Estimates for ideal, clean interfaces

According to estimated r2SCAN+rVV10, a film of RuAl(110) on RbHoO<sub>2</sub>(0001) (remark: this method failed a lab check: work of separation) has a work per unit area to separate the interface into two free surfaces of 0.4 J m-2.
According to estimated r2SCAN+rVV10, a film of Ni<sub>2</sub>Ge(101) on LaMg(110) has a work per unit area to separate the interface into two free surfaces of 3 J m-2.
According to estimated r2SCAN+rVV10, a film of LaCuO<sub>2</sub>(01-12) on KLaTe<sub>2</sub>(01-12) has a work per unit area to separate the interface into two free surfaces of 0.5 J m-2.
According to estimated r2SCAN+rVV10, a film of Pt(100) on ZrN(100) has a work per unit area to separate the interface into two free surfaces of 3.9 J m-2.
According to estimated r2SCAN+rVV10, a film of TaSi<sub>2</sub>(10-10) on V(100) has a work per unit area to separate the interface into two free surfaces of 4.6 J m-2.
According to estimated r2SCAN+rVV10, a film of CuTe(001) on ScSi(010) has a work per unit area to separate the interface into two free surfaces of 1.2 J m-2.
At the estimated r2SCAN+rVV10 level, a film of Pd<sub>3</sub>Sn(100) on Ag(100) shows a work per unit area to separate the interface into two free surfaces of 3.4 J m-2.
According to estimated r2SCAN+rVV10, a film of Tl(0001) on MgAg(111) has a work per unit area to separate the interface into two free surfaces of 1.3 J m-2.
At the estimated r2SCAN+rVV10 level, a film of Tl(10-10) on YPd<sub>3</sub>(100) shows a work per unit area to separate the interface into two free surfaces of 2.4 J m-2.
According to estimated r2SCAN+rVV10, a film of Ti(0001) on TiTc(111) has a work per unit area to separate the interface into two free surfaces of 5.3 J m-2.
According to estimated r2SCAN+rVV10, Fm-3m Ac(100) on Fd-3m LaRu2(111) has a work per unit area to separate the interface into two free surfaces of 2.2 J m-2.
According to estimated r2SCAN+rVV10, P-62m SrP(10-10) on Pmc21 AlInN2(100) [wurtzite (11-20)] has a work per unit area to separate the interface into two free surfaces of 1.5 J m-2.
According to estimated r2SCAN+rVV10, a film of Ti<sub>5</sub>Si<sub>3</sub>(10-11) on LaGaO<sub>3</sub>(001) (remark: this method failed a lab check: work of separation) has a work per unit area to separate the interface into two free surfaces of 2.3 J m-2.
At the estimated r2SCAN+rVV10 level, Ca(111) on BaO(110) (rock salt structure) (remark: this method failed a lab check: a work of adhesion's change between two substrates) shows a reversible work per unit area to separate the interface into two free surfaces of 1.1 J m-2.
According to estimated r2SCAN+rVV10, a film of Ti<sub>2</sub>C(110) on YRh<sub>2</sub>(110) has a work per unit area to separate the interface into two free surfaces of 4.2 J m-2.
At the estimated r2SCAN+rVV10 level, a film of Ta(110) on HfH<sub>2</sub>(112) shows a work per unit area to separate the interface into two free surfaces of 3.1 J m-2.
At the estimated r2SCAN+rVV10 level, Aea2 Si2CN4(100) on I-42m Cu2ZnSiTe4(110) shows a work per unit area to separate the interface into two free surfaces of 0.8 J m-2.
According to estimated r2SCAN+rVV10, Fm-3m Co2FeGa(100) on F-43m InP(110) (remark: this method failed a lab check: work of separation) has a work per unit area to separate the interface into two free surfaces of 2.5 J m-2.
According to estimated r2SCAN+rVV10, a film of Sr(0001) on TaSb<sub>2</sub>(001) has a work per unit area to separate the interface into two free surfaces of 2.1 J m-2.
According to estimated r2SCAN+rVV10, Fm-3m Pt(100) on Pm-3m Ca3PN(110) (remark: this method failed a lab check: work of separation) has a work per unit area to separate the interface into two free surfaces of 2.1 J m-2.
At the estimated r2SCAN+rVV10 level, a film of Hf<sub>2</sub>Si(001) on PbTe(100) (remark: this method failed a lab check: work of separation) shows a work per unit area to separate the interface into two free surfaces of 2.4 J m-2.
At the estimated r2SCAN+rVV10 level, a film of Nb<sub>3</sub>S<sub>4</sub>(11-20) on Ru(10-10) shows a work per unit area to separate the interface into two free surfaces of 2.5 J m-2.
At the estimated r2SCAN+rVV10 level, a film of CuAu<sub>3</sub>(111) on MgWO<sub>4</sub>(110) (remark: this method failed a lab check: work of separation) shows a work per unit area to separate the interface into two free surfaces of 0.6 J m-2.
At the estimated r2SCAN+rVV10 level, I4/mcm CuAl2(110) on Pm-3m CuAu3(111) shows a work per unit area to separate the interface into two free surfaces of 2.8 J m-2.
At the estimated r2SCAN+rVV10 level, a film of FeCo(110) on Cu<sub>3</sub>Au(100) shows a work per unit area to separate the interface into two free surfaces of 3.6 J m-2.
At the estimated r2SCAN+rVV10 level, a film of CoAl(100) on YPo(100) shows a work per unit area to separate the interface into two free surfaces of 3 J m-2.
At the estimated r2SCAN+rVV10 level, Fd-3m LaPt2(110) on Im-3m Cs(110) shows a work per unit area to separate the interface into two free surfaces of 0.8 J m-2.
According to estimated r2SCAN+rVV10, a film of PrMg(110) on Nb<sub>3</sub>Ge(100) has a work per unit area to separate the interface into two free surfaces of 2.6 J m-2.
According to estimated r2SCAN+rVV10, Pm-3m SrHg(100) on R-3m NaLuS2(10-14) (remark: this method failed a lab check: work of separation) has a work per unit area to separate the interface into two free surfaces of 1 J m-2.
At the estimated r2SCAN+rVV10 level, the Al(001)–rock salt-type HfN(110) interface (remark: this method has passed no lab check, and failed one on pairs that react) shows a reversible work per unit area to separate the interface into two free surfaces of 3 J m-2.
According to estimated r2SCAN+rVV10, a film of NbIr(110) on WS<sub>2</sub>(0001) (remark: this method failed a lab check: work of separation) has a work per unit area to separate the interface into two free surfaces of 1.6 J m-2.
According to estimated r2SCAN+rVV10, a film of Ni(110) on Th<sub>3</sub>P<sub>4</sub>(110) (remark: this method failed a lab check: work of separation) has a work per unit area to separate the interface into two free surfaces of 3.4 J m-2.